Estimates, from a fitted model

For each compound: ML-estimated lattice constant c [Å]; ML-estimated ΔH_f [eV atom⁻¹]; ML-estimated hardness [gigapascals]; ML-estimated Debye temperature θ_D [kelvins]
GePt₂ (I4/mmm, tetragonal) = 6.39 -0.38 4.09 240
CeFe0.55Co1.65Ge2 (I4/mmm) = 10.04 -0.57 6.3 328
Te₄Sn₅ (I4/m, tetragonal) = 11.09 -0.23 1.05 180
MnCrSi (P-62m, hexagonal) = 4.159 -0.36 10.2 551
NdZnCu (P6₃mc, hexagonal) = 4.343 -0.31 3.26 215
H₄SN₂O₃ (P3₂21, trigonal) = 6.91 -0.58 0.88 300
Cu₁.₃₆Al₀.₆₄Se₁.₉ (I-42d, tetragonal) = 10.37 -0.59 2.01 248
Cs2Mg4O9 (P42/m) = 8.49 -1.94 4.88 340